Machine-learning estimates for materials that may not exist (not simulated directly).

With ML-r2SCAN+rVV10 with HSE06 band edges, we obtain for Cmc2$_{1}$ BaMgF$_{4}$(010) with a R32 Ni$_{3}$Se$_{2}$(01$\bar{1}$2) overlayer (remark: this method failed a lab check) an electron barrier of 4.06 eV.